Estimates, from a fitted model

compound | ML-estimated bulk modulus [GPa]
CaLa₂Pt₂SeO₉: 100
I₂O₇: 28
Al₀.₇₂Zn₀.₀₈Co₆.₃₂W₀.₈₈: 210
SrIn₂Si₂Te₈: 24
AuN3: 16
MgAlTlHgTe₄: 27
CsCr₄O₈: 140
K₂PdSeO₄: 27
Mg(AlF4)2: 90
Ba₂I: 19
Br₃Cs₃H₁₂N₄: 13
SiBP: 140
HfAu0.81Al1.19: 150
Hf9TaRh4: 140
Eu₂Ni₃O₁₂Si₃ (space group Ia3̄d): 160
Ta0.1Nb2.9Sn0.9: 160
K₄BaO₂: 16
Cd₃O₄: 130
Mg0.98Mn0.02Cr2O4: 190
ScSiGe (space group P6₃mc): 90
W₀.₉₂Pt₀.₀₈: 340
AgH: 55
AgHC1.5Ba0.5O2: 34
YWN₃: 90
Co₀.₉₈₂Ni₀.₀₁₈S₂H₂: 29
RbMnMoO₆: 41
PbCu₇O₁₂: 180
Gd₄Hf₃O₁₂: 160
Y₁.₄La₀.₆O₃: 140
LaRh₅: 160
MgSc2O4: 170
Rb₂Na₄Be₂O₅: 52